ML-r2SCAN+rVV10 predicts that ordered HgS<sub>0.5</sub>Se<sub>0.5</sub> in I-42d has an avg. Im ε<sub>inter</sub> for λ from 800 to 2500 nm of 4.1.
ML-DFT (r2SCAN) predicts that SrAg2Ga in Cm has an avg. Im ε<sub>inter</sub> for λ from 800 to 2500 nm of 36.8.